Surrogate-model predictions

With ML-HSE06, we obtain for beryllium at a silicon site beside gold on the silicon site in silicon a binding energy associated with Au_Si(+1) + Be_Si(-2) → Au_Si–Be_Si(-1) of 1.32 eV.